* ordered K1.5Na0.5Te (Ibam), Dy atom occupying a K lattice site (Dy_K): ML-r2SCAN+rVV10 with HSE06 band edges (remark: further charges may be stable; 4f levels left out) transition level above valence band (0/-1) 3.18 eV